ML-r2SCAN gives BaSnS2 (P4/nmm) a r2SCAN gap without the coupling of 0.76 eV.
ML-r2SCAN gives CaLaTcN4 (P21/m) a r2SCAN gap without the coupling of 2.11 eV.